Estimated by a model fitted to DFT

Calculations on Ag(111) on a MgF2(101) substrate with ML-r2SCAN+rVV10 (remark: this method failed a lab check: a work of adhesion's change between two substrates) yield a work of separation of 0.42 J/m2.
With ML-r2SCAN+rVV10, we obtain for cubic VN(100) on a rhombohedral NaYS2(10-14) substrate (remark: this method failed a lab check: work of separation) a work of separation of 0.64 J/m2.
With ML-r2SCAN+rVV10, we obtain for hexagonal PtSn(10-10) on a hexagonal Hf2S(10-10) substrate a work of separation of 1.82 J/m2.
With ML-r2SCAN+rVV10, we obtain for orthorhombic BaZnOS(010) on a trigonal BaMg2Sb2(0001) substrate a work of separation of 0.45 J/m2.
Calculations on α-Co2Si(100) on a tetragonal Ti5Se4(110) substrate with ML-r2SCAN+rVV10 yield a work of separation of 2.95 J/m2.
With ML-r2SCAN+rVV10, we obtain for monoclinic Ga2O3(100) on a tetragonal Ba2PbO4(001) substrate a work of separation of 0.84 J/m2.
Calculations on Fm-3m Fe3Si(110) on F-43m NdPdBi(110) with ML-r2SCAN+rVV10 (remark: this method failed a lab check: work of separation) yield a work of separation of 2.35 J/m2.
Calculations on hexagonal Ti2InN(0001) on a tetragonal CrO2(100) substrate with ML-r2SCAN+rVV10 yield a work of separation of 5.45 J/m2.
With ML-r2SCAN+rVV10, we obtain for 3C-Ag(111) on a quartz-type AlAsO4(0001) substrate (remark: this method failed a lab check: work of separation) a work of separation of 0.77 J/m2.
With ML-r2SCAN+rVV10, we obtain for Pm-3n V3Si(110) on R32 Ni3S2(01-12) a work of separation of 4.66 J/m2.
With ML-r2SCAN+rVV10, we obtain for face-centered cubic Pt(111) on a cubic HoTl(100) substrate a work of separation of 4.92 J/m2.
Calculations on tetragonal CoGa3(001) on a tetragonal MgH2(110) substrate with ML-r2SCAN+rVV10 (remark: this method failed a lab check: work of separation) yield a work of separation of 1.55 J/m2.
With ML-r2SCAN+rVV10, we obtain for Ti(0001) on an YSi(010) substrate (remark: this method has passed no lab check, and failed one on pairs that react) a work of separation of 2.46 J/m2.
Calculations on tetragonal YB4(100) on a hexagonal MoTe2(0001) substrate with ML-r2SCAN+rVV10 (remark: this method failed a lab check: work of separation) yield a work of separation of 0.62 J/m2.
Calculations on face-centered cubic Pd(100) on a tetragonal SrCu2O2(101) substrate with ML-r2SCAN+rVV10 (remark: this method failed a lab check: work of separation) yield a work of separation of 1.42 J/m2.
With ML-r2SCAN+rVV10, we obtain for hexagonal Ta4AlC3(0001) on an orthorhombic AuSn4(010) substrate a work of separation of 2.99 J/m2.